Output of a DFT surrogate for possibly hypothetical materials

| formula | symmetry | case | functional | remark | result |
|---|---|---|---|---|---|
| AuI5K4 | R3m | - | ML-r²SCAN+rVV10 shifted to the HSE06 gap | - | direct optical absorption coefficient α at λ = 589 nm 0.0 per μm |
| Ag7LaZn2 | Pnma | - | ML-r2SCAN | - | Fermi-level density of states 0.386 per eV per atom |
| CaGe2Pt | Cmcm | - | ML-r2SCAN | - | elastic tensor component C12 60 GPa |
| CrK3O7P | C2/m | for T = 300 K | ML-r2SCAN | - | frequency below which phonons contribute 90% of κL 223 1/cm |
| Al2GeSb4Zn | P-1 | - | ML-r2SCAN | - | magnetic moment 0.000 Bohr magnetons per atom |
| Ca2F8InNa | I422 | - | ML-r²SCAN shifted to the HSE06 gap | - | RI at 589 nm 1.47 |
| In0.3125Al0.4375Ga0.25N/Mg0.375Zn0.625O on AlN(0001) | - | - | ML-HSE06 + spin-orbit coupling | - | estimated Eg(Mg0.375Zn0.625O) 3.39 eV |
| Ag2Cl6LaTl | P1 | - | ML-r²SCAN shifted to the HSE06 gap + spin-orbit coupling | - | lowest photon energy with direct absorption coefficient α_dir ≥ 1 μm⁻¹ 4.25 eV |
| amorphous Zr54Al23P23 oxide | - | - | ML-r²SCAN+rVV10 | a learned potential made the glass | average cation CN 5.40 |
| PoSSe | P-6m2 | Nb-for-Po substitution (Nb_Po) | ML-r²SCAN+rVV10 with HSE06 band edges | further charges may be stable | transition level ε(1+/0) measured down from the CBM 0.08 eV |
| LiO3V | C2/c | - | ML-r2SCAN | - | vibrational Helmholtz energy A_vib at 100 K 74.2 meV/atom |
| Al2Se7Sn | R-3m | - | ML-r²SCAN+rVV10 and r²SCAN | - | Eb (hole polaron) 33 meV |